Provenance: each value below was estimated by a machine-learned model emulating the named method, and none was calculated or measured. Some random noise has been added.

Result for Ag(111) in contact with ζ-Fe2N-type W2C(111) across an interface containing an amount of Cr equivalent to 2/3 ML (remark: this method has passed no lab check, and failed one on pairs that react), ML-estimated r2SCAN+rVV10 level, work of adhesion (energy per area to part the interface into relaxed surfaces, leaving the impurity where the energy is lower): 2.9 J/m².
Method: ML-estimated r2SCAN+rVV10; property: film-substrate work of separation (including relaxation, with the impurity remaining on the surface where it is more stable); structure: TiN(001) bonded to monazite-type LaPO4(010) with 4.6 F atoms per square nanometre in between (remark: this method failed a lab check: a work of adhesion's change between two substrates); value: 0.7 J/m².
With the ML-estimated HSE functional, the E_bind (neutral defects, positive means attraction) for Mn on Si's site next to Ti on Si's site in diamond cubic Si (Fd-3m) works out to 0.9 eV.
Within ML-estimated r²SCAN, the relaxed separation energy per unit area for Os(0001) bonded to TiO2(100) (rutile type) with F at an areal density of 7.4 nm^-2 in between (remark: not checked against measurements) comes to 1.6 J/m².
For the binding energy (positive if they attract) (between neutral defects) for a Te substitutional on O complexed with a Ti interstitial (Te_O–Tiᵢ) in cuprite (cuprous oxide), the ML-estimated HSE value is -0.4 eV.
The ML-estimated HSE data give the binding energy (neutral defects, positive = bound) for the (Zr_{i}–Ru_{i}) defect complex in zinc-blende SiGe (ordered alloy) as about 1.7 eV.
Going by ML-estimated r²SCAN, the solute segregation energy (energy with the dopant at its preferred interface site less that with it in the semiconductor) for Be occupying one Si site at the Si(001) face beneath a layer of CuTe (relaxed from COD 1526237) (remark: an idealized interface) should be -2.1 eV.
Here the pairing energy (neutral defects, positive = bound) for interstitial Ru next to interstitial W in diamond cubic Si (Fd-3m) is given by ML-estimated HSE as 1.1 eV.
Our ML-estimated HSE estimate of the sequential binding energy (energy with which the preformed neutral cluster holds one further neutral interstitial) for the complex formed when interstitial vanadium joins a vacant site bordered by four Bi in substitutional positions in Si is 0.7 eV.
For reference, the ML-estimated r2SCAN+rVV10 work of separation (relaxed separated slabs minus the joined interface, per unit area, with the impurity on its preferred side) for Pt(111) on orthorhombic perovskite-type LaInO3(001) with Cr at a dose of 1.1e15 cm^-2 trapped beneath the film (remark: this method failed a lab check: a work of adhesion's change between two substrates) is 2.9 J/m².
Within the ML-estimated r²SCAN approximation, the segregation energy (best interface site versus semiconductor bulk, negative values favour pile-up) for a single B atom replacing Si at the Si(110) face beneath a layer of Sr5Ge3 (relaxed from COD 8101451) (remark: an idealized interface) takes the value -0.7 eV.
Evaluating the bulk-to-interface transfer energy (dopant energy at the best interface site minus that in the semiconductor) for interstitial Mo at the boundary between SiGe(001) and a film of a-SrO (remark: an idealized interface; a learned potential made the glass) with ML-estimated r²SCAN gives -0.5 eV.
Estimated E_bind (positive if bound) for neutral pair from neutral constituents for substitutional Fe on the Si site neighboring substitutional As on the Ge site in zinc-blende SiGe (chemically ordered alloy) (ML-estimated HSE): about 1.8 eV.
For the best-site segregation energy (interface minus semiconductor interior) of a single Zn interstitial at the interface between Nb5Si3 and Ge(111) (remark: an idealized interface), ML-estimated r²SCAN yields -1.85 eV.
Within ML-estimated r²SCAN, the relaxed film-substrate work of separation for Ag(111) on TiSi-terminated Mn5Si3-type Ti5Si3(10-11) with 6.6e14 O atoms per square centimetre where the two meet (remark: not checked against measurements) comes to 0.87 J/m².
In ML-estimated HSE, the binding energy (neutral defects, energy cost of separating the pair) associated with the $\mathrm{In_{Ge}}$–$\mathrm{Te_{Ge}}$ complex in α-Ge is 1.7 eV.
Question: For substitutional Sb at the boundary between Si(001) and a film of TaMoN (relaxed from COD 1525430) (remark: an idealized interface), what is the dopant segregation energy (best interface site relative to the semiconductor interior, negative if the interface is preferred) in ML-estimated r²SCAN? Answer: -1.0 eV.
